Estimated by a model fitted to DFT

Within ML-HSE06 hybrid DFT, a pair made of fluorine on the oxygen site and manganese on the gallium site in monoclinic Ga2O3 is found to have a binding energy (positive if they attract) (F_O(+1) + Mn_Ga(-1) → F_O–Mn_Ga(0)) of 0.63 eV. Within ML-HSE06 hybrid DFT, a pair made of indium on the hafnium site and an iron interstitial defect in polar orthorhombic HfO2 (Pca21, no. 29) is found to have a binding energy (positive if they attract) (between neutral defects) of 3.42 eV. Diffusion of the Co_C-V_C complex in 3C-SiC (F-43m, no. 216) (charge state +1) was studied in estimated r2SCAN meta-GGA, where its migration barrier equals 5.71 eV. A pair made of arsenic on the zirconium site and barium on the zirconium site in baddeleyite (ZrO2) was studied in estimated HSE06 hybrid DFT, where its binding energy (positive if they attract) (As_Zr(-3) + Ba_Zr(-2) → As_Zr–Ba_Zr(-5)) equals -0.58 eV.